Surrogate-model predictions

When Cd on Hf's site next to Sr on Hf's site in monoclinic HfO2 is calculated with estimated HSE06 (remark: shallow levels aren't counted), the transition level for +1/0 relative to the VBM is 0.39 eV.